Q: What does ML-r2SCAN with HSE06's shift give for glassy La₂O₃-Ta₂O₅-Al₂O₃-ZrO₂ (24.5 mol% Ta₂O₅, 18.2 mol% ZrO₂ and 13.6 mol% Al₂O₃, balance La₂O₃) (remark: a learned potential made the glass; this method failed a lab check)?
A: The predicted Tauc-plot optical bandgap is 5.18 eV.

Task: estimate the ML-r2SCAN with HSE06's shift result for glassy SiO₂-La₂O₃-MgO (25.4 mol% MgO and 15.6 mol% La₂O₃, balance SiO₂) (remark: a learned potential made the glass; this method failed a lab check).
Answer: predicted Tauc-plot optical bandgap 6.49 eV

Task: estimate the ML-r2SCAN with HSE06's shift result for amorphous Zr37Y34Hf29 oxynitride with 33% N (remark: a learned potential made the glass; this method failed a lab check).
Answer: predicted Tauc-plot optical bandgap 3.44 eV

Task: estimate the ML-r2SCAN with HSE06's shift result for glassy Ge₁₃P₅₀Te₃₇ (remark: a learned potential made the glass; this method failed a lab check).
Answer: predicted Tauc-plot optical bandgap 0.55 eV

Task: estimate the ML-r2SCAN with HSE06's shift result for glassy Si₀.₈₂P₀.₁₂Y₀.₀₆OxNy (N/(N+O) = 0.28) (remark: a learned potential made the glass; this method failed a lab check).
Answer: predicted Tauc-plot optical bandgap 5.35 eV

Q: What does ML-r2SCAN with HSE06's shift give for glassy Na₂O-La₂O₃-Al₂O₃ (42 mol% La₂O₃ and 5 mol% Al₂O₃, balance Na₂O) (remark: a learned potential made the glass; this method failed a lab check)?
A: The predicted Tauc-plot optical bandgap is 4.26 eV.

Task: estimate the ML-r2SCAN with HSE06's shift result for glassy La₀.₉₃Mg₀.₀₇O₁.₄₆₅ (remark: a learned potential made the glass; this method failed a lab check).
Answer: predicted Tauc-plot optical bandgap 4.85 eV

Task: estimate the ML-r2SCAN with HSE06's shift result for glassy BaO-HfO₂-Ta₂O₅ (28.7 mol% HfO₂ and 14.9 mol% Ta₂O₅, balance BaO) (remark: a learned potential made the glass; this method failed a lab check).
Answer: predicted Tauc-plot optical bandgap 5.27 eV

Task: estimate the ML-r2SCAN with HSE06's shift result for amorphous Ga57Nb43 oxide (remark: a learned potential made the glass; this method failed a lab check).
Answer: predicted Tauc-plot optical bandgap 4.41 eV

Q: What does ML-r2SCAN with HSE06's shift give for glassy Si₀.₉₂Ca₀.₀₈OxNy (N/(N+O) = 0.07) (remark: a learned potential made the glass; this method failed a lab check)?
A: The predicted Tauc-plot optical bandgap is 6.55 eV.

Q: What does ML-r2SCAN with HSE06's shift give for glassy Si₀.₈₂Y₀.₁Al₀.₀₈OxNy (N/(N+O) = 0.66) (remark: a learned potential made the glass; this method failed a lab check)?
A: The predicted Tauc-plot optical bandgap is 4.62 eV.

Task: estimate the ML-r2SCAN with HSE06's shift result for glassy Ga₂O₃-Al₂O₃-B₂O₃-HfO₂ (22.5 mol% Al₂O₃, 20.7 mol% B₂O₃ and 19.8 mol% HfO₂, balance Ga₂O₃) (remark: a learned potential made the glass; this method failed a lab check).
Answer: predicted Tauc-plot optical bandgap 4.82 eV

Task: estimate the ML-r2SCAN with HSE06's shift result for glassy As₈La₄₈Se₄₄ (remark: a learned potential made the glass; this method failed a lab check).
Answer: predicted Tauc-plot optical bandgap 2.40 eV

Q: What does ML-r2SCAN with HSE06's shift give for amorphous Al38N35Zr27 oxynitride with 12% N (remark: a learned potential made the glass; this method failed a lab check)?
A: The predicted Tauc-plot optical bandgap is 3.98 eV.

Q: What does ML-r2SCAN with HSE06's shift give for glassy Ta₂O₅/La₂O₃-doped HfO₂ (11.4 mol% Ta₂O₅ and 9 mol% La₂O₃) (remark: a learned potential made the glass; this method failed a lab check)?
A: The predicted Tauc-plot optical bandgap is 5.10 eV.

Q: What does ML-r2SCAN with HSE06's shift give for glassy Ge₂₅Se₈Te₆₇ (remark: a learned potential made the glass; this method failed a lab check)?
A: The predicted Tauc-plot optical bandgap is 0.63 eV.